# Estimates from a network trained on simulations for possibly hypothetical materials

At the ML-r2SCAN+rVV10 level, P63/mmc MoSe2(0001) on Cmcm ZrSi2(010) (remark: this method failed a lab check) shows a work of separation (WoS) of 1.23 J/m^2.

According to ML-r2SCAN+rVV10, amorphous Si63Sr30B7 oxide (remark: a learned potential made the glass) has an E of 58 GPa.

According to ML-r2SCAN with HSE06 band edges, interstitial H in Mg2AlO2N (Cmc21) (remark: further charges may be stable) has a (+/0) defect level above the top of the valence band of 3.57 eV.

According to ML-r2SCAN, LaTe/β-Ga2O3 (001) has an interfacial energy of -2.21 J/m^2.

At the ML-r2SCAN+U level, Sr11MgCu3TeO24 (I4/m) shows a predicted bandgap energy of 0.00 eV.

At the ML-r2SCAN+rVV10 level, amorphous Si45Ge4S32Te19 (remark: a learned potential made the glass) shows an E_form of -0.22 eV/atom.

At the ML-r2SCAN+rVV10 level, Ta3B2 (100) [P4/mbm] on a NbPd3 (001) [I4/mmm] substrate (remark: this method failed a lab check) shows a work of separation (WoS) of 5.02 J/m^2.

At the ML-RPBE level, the (001) face of ScCuIn2 (I4/mmm) shows a RPBE-calculated hydrogen adsorption energy ΔE_H* of -0.06 eV.

At the ML-r2SCAN+rVV10 with HSE06 band edges level, monolayer TiS3 on Pt(100) (remark: this method failed a lab check) shows a Schottky barrier Φn of 0.18 eV.

According to ML-r2SCAN+rVV10, Al(111) on NbN(001) (rock salt structure) (remark: this method failed a lab check) has an interfacial cleavage energy of 1.67 J/m^2.

According to ML-r2SCAN, the neutral Mg vacancy (V_Mg) in MgPt2O4 (I4_1/a) (Mg-rich growth conditions) has a formation enthalpy of 6.55 eV.

According to ML-r2SCAN, Pb2GdAl3O8 (Pn-3m) (remark: without LO-TO splitting) has an ω_max(Γ) of 959 cm-1.

According to ML-r2SCAN+rVV10, amorphous Mg56Al24Zr20 oxide (remark: a learned potential made the glass) has a density (d) of 3.66 g cm⁻³.

According to ML-r2SCAN, the a-SiO2/a-HfO2 interface with Sr–Be oxide interlayer (cation ratio 75:25) (remark: a learned potential made the glass; this method failed a lab check; the HfO2 is largely crystalline) has a ΔVth of -0.956 V.

According to ML-r2SCAN, Ti2Pd3Ag (P4/mmm) has a plasma frequency ωp of 3.99 eV.

According to ML-r2SCAN+rVV10, Sr(O2)2 (P2/m) (remark: without LO-TO splitting) has an ω_max(Γ) of 1392 cm-1.

According to ML-HSE06, Ba3Sc4Bi2O12 (P21/c) has a predicted bandgap energy of 3.82 eV.

At the ML-r2SCAN level, an Ir3Cr/a-ZrO2 gate stack (remark: a learned potential made the glass; this method failed a lab check) shows a gate electrode EWF of 4.66 eV.

According to ML-r2SCAN, V3Pt on Ga2AsP(001) has an interfacial energy of 0.82 J/m^2.

At the ML-r2SCAN level, the (10-14) face of Nb3Al5 (R-3m) shows a surface energy per unit area of 1.88 J/m^2.

According to ML-r2SCAN+rVV10, KCdP2 (P-3) (calculated at 300 K) has a lattice thermal conductivity κ_pure of isotopically pure material of 1.81 W/m-K.

At the ML-r2SCAN+rVV10 level, paired C-on-Rh and Rh-on-C antisites in C16H12Ag2Rh8 (P-1) (charge: 0) shows a defect formation energy E_form of a closely spaced antisite pair of 2.62 eV.

At the ML-r2SCAN+D3 level, amorphous Si7Ga4Se67Te22 (remark: a learned potential made the glass) shows a predicted Eg excluding tail states of 1.26 eV.

At the ML-PBEsol level, the (211) face of Zn3Si (Pm-3n) shows a vacuum work function of 4.31 eV.

At the ML-PBEsol+U level, Ba2Ca4Cu9Cl4O12F2 (Cmc21) (remark: without LO-TO splitting) shows an ω_max(Γ) of 678 cm-1.

According to ML-r2SCAN+rVV10, HgCdTe2 (001) [P-4m2] [zincblende (100)] on an AlSb (100) [F-43m] substrate, lattice match 2 (remark: this method failed a lab check) has a work of separation (WoS) of 0.93 J/m^2.

At the ML-r2SCAN level, the (100) face of Be5Sn2As6 (Pbam) shows an ionization potential of 4.95 eV.

At the ML-r2SCAN level, the (112) surface of Y4Zn2S (C2/m) shows a vacuum work function of 3.30 eV.

According to ML-r2SCAN, NaScS2 (R-3m) has a r2SCAN electronic dielectric constant of 5.43.

At the ML-r2SCAN level, a-SiO2/a-HfO2 (oxide layer: 50% Ba + 50% Rb, 3.6×10¹⁴ cations/cm²) (remark: a learned potential made the glass; this method failed a lab check; the HfO2 is largely crystalline) shows a ΔVth of -1.798 V.

At the ML-r2SCAN level, the neutral O vacancy (V_O) in NaCu6AgO9 (C2) (O-rich growth conditions) shows a formation enthalpy of 1.10 eV.

At the ML-r2SCAN+U level, Ag5In2F12 (C2/m) shows a bulk modulus of 50.5 GPa.